Surrogate-model predictions

- Au(001)/B-terminated ScB<sub>2</sub>(11−21) interface: ML-r²SCAN+rVV10 (remark: this method has passed no lab check, and failed one on pairs that react) W<sub>sep</sub> 2.79 J m-2
- Fm-3m NdS(100) on Fm-3m Cu(110): ML-r²SCAN+rVV10 W<sub>sep</sub> 1.64 J m-2
- B<sub>6</sub>As(0001)/LiO(0001): ML-r²SCAN+rVV10 W<sub>sep</sub> 5.48 J m-2
- YP(100)/PtSi(011): ML-r²SCAN+rVV10 W<sub>sep</sub> 1.38 J m-2
- hexagonal CdSe(10-10)/Cs<sub>2</sub>TeCl<sub>6</sub>(111): ML-r²SCAN+rVV10 W<sub>sep</sub> 0.21 J m-2
- Au(100)/SrIn<sub>2</sub>P<sub>2</sub>(0001): ML-r²SCAN+rVV10 (remark: this method failed a lab check: work of separation) W<sub>sep</sub> 2.35 J m-2
- SrSn(001)/Cu<sub>2</sub>ZnSiS<sub>4</sub>(010): ML-r²SCAN+rVV10 (remark: this method failed a lab check: work of separation) W<sub>sep</sub> 0.81 J m-2
- P-31c Ti6O(0001) on Pm-3m HoTl(111): ML-r²SCAN+rVV10 W<sub>sep</sub> 3.02 J m-2
- fcc Co(100)/Sb<sub>2</sub>Se<sub>3</sub>(100): ML-r²SCAN+rVV10 (remark: this method failed a lab check: work of separation) W<sub>sep</sub> 2.44 J m-2
- P3121 IrGe4(10-11) on Pm-3m ZrRu(110): ML-r²SCAN+rVV10 W<sub>sep</sub> 3.23 J m-2
- ScSb(100)/KF(100): ML-r²SCAN+rVV10 (remark: this method failed a lab check: work of separation) W<sub>sep</sub> 0.36 J m-2
- Cmcm NbB(111) on Pnma PbCl2(100): ML-r²SCAN+rVV10 (remark: this method failed a lab check: work of separation) W<sub>sep</sub> 1.21 J m-2
- ThIr<sub>5</sub>(10-10)/YOF(0001): ML-r²SCAN+rVV10 (remark: this method failed a lab check: work of separation) W<sub>sep</sub> 0.81 J m-2
- Re(0001)/TiO<sub>2</sub>(101) (P4<sub>2</sub>/mnm): ML-r²SCAN+rVV10 (remark: this method failed a lab check: work of separation) W<sub>sep</sub> 1.91 J m-2
- LiGa(111)/CaWO<sub>4</sub>(112): ML-r²SCAN+rVV10 (remark: this method failed a lab check: work of separation) W<sub>sep</sub> 0.8 J m-2
- Ir(111)/MnAs(10-10): ML-r²SCAN+rVV10 W<sub>sep</sub> 2.96 J m-2
- ZrSiS(001)/TiCoSb(100): ML-r²SCAN+rVV10 (remark: this method failed a lab check: work of separation) W<sub>sep</sub> 1.57 J m-2
- AlB2-type YSi<sub>2</sub>(11-20)/Ba<sub>2</sub>HfS<sub>4</sub>(110): ML-r²SCAN+rVV10 (remark: this method failed a lab check: work of separation) W<sub>sep</sub> 0.66 J m-2
- ZrW<sub>2</sub>(111)/GaPO<sub>4</sub>(10-10): ML-r²SCAN+rVV10 (remark: this method failed a lab check: work of separation) W<sub>sep</sub> 2.28 J m-2
- Rh(111)/LaS(100): ML-r²SCAN+rVV10 W<sub>sep</sub> 2.69 J m-2
- V(110)/BAs(110): ML-r²SCAN+rVV10 (remark: this method failed a lab check: work of separation) W<sub>sep</sub> 3.68 J m-2
- Co<sub>2</sub>FeAl(111)/RbHoSe<sub>2</sub>(0001): ML-r²SCAN+rVV10 (remark: this method failed a lab check: work of separation) W<sub>sep</sub> 0.39 J m-2
- YAg(110)/LuIr<sub>2</sub>(110): ML-r²SCAN+rVV10 W<sub>sep</sub> 3.67 J m-2
- Re(0001)/Ta<sub>2</sub>C(0001): ML-r²SCAN+rVV10 W<sub>sep</sub> 5.83 J m-2